Estimated by a model fitted to DFT

P63/mmc V2AlC(0001) on Pm-3m ThRh3(110) by surrogate r²SCAN+rVV10 → work per unit area to separate the interface into two free surfaces 5.1 J/m²
Immm Nb3B4(001) on P6222 NbSi2(10-10) by surrogate r²SCAN+rVV10 → work per unit area to separate the interface into two free surfaces 4.1 J/m²
Fd-3m ZnAl2O4(100) on F-43m InP(100) by surrogate r²SCAN+rVV10 → work per unit area to separate the interface into two free surfaces 2.3 J/m²
holmium monosulfide (100) deposited on lanthanum indate (100) by surrogate r²SCAN+rVV10 (remark: this method failed a lab check: work of separation) → work per unit area to separate the interface into two free surfaces 1.7 J/m²
YZn(100) deposited on zirconium dodecaboride (100) by surrogate r²SCAN+rVV10 → work per unit area to separate the interface into two free surfaces 3.9 J/m²
Pm-3m CuAu3(111) on Fm-3m LiBr(110) by surrogate r²SCAN+rVV10 (remark: this method failed a lab check: work of separation) → work per unit area to separate the interface into two free surfaces 0.4 J/m²
ditungsten carbide (101) deposited on arsenic telluride (001) by surrogate r²SCAN+rVV10 (remark: this method failed a lab check: work of separation) → work per unit area to separate the interface into two free surfaces 2.7 J/m²
NbPd3(001) deposited on zirconium monotelluride (11-20) by surrogate r²SCAN+rVV10 → work per unit area to separate the interface into two free surfaces 2.6 J/m²